Surrogate-model predictions

{"formula": "monoclinic HfO2", "sg": "P21/c", "case": "S on O's site next to interstitial Ni", "xc": "ML-HSE06 hybrid DFT", "remark": "shallow levels aren't counted", "(2+/+) double donor level above the valence band [eV]": 2.42}
{"formula": "cubic Y2O3", "sg": "Ia-3", "case": "Sn on Y's site next to a vacancy of Y", "xc": "surrogate HSE06 hybrid DFT", "Eb (isolated defects minus complex) for Sn_Y• + V_Y× → (Sn_Y–V_Y)• [eV]": 0.75}